a-La0.43Si0.37Al0.16Ti0.04O1.019N0.458 by ML-HSE06 (remark: a learned potential made the glass) => estimated electronic gap counting tail states 3.93 eV
CsKMgBr2Cl2 (C2/m) by ML-HSE06 => estimated E_gap 5.53 eV
a-Si33Sb9Se58 by ML-r2SCAN+D3 (remark: a learned potential made the glass) => formation energy -0.30 eV atom⁻¹
GaSe (R3m), bromine atom occupying a selenium lattice site (Br_Se) by ML-HSE06 (remark: further charges may be stable) => donor level (+/0) above E_v 1.30 eV